Values estimated by a neural network

Formula  Symmetry  Theory  Remark  Result
Hf2S4Zn (100) surface  #227  ML-r²SCAN  -  adsorption energy of H by r2SCAN -0.1 eV
CdS/In0.25Ga0.75As0.25Sb0.75 heterojunction on a (001) InP substrate  -  ML-HSE06 + SOC  this method failed a lab check  electron barrier from the first layer into the second 0.4 eV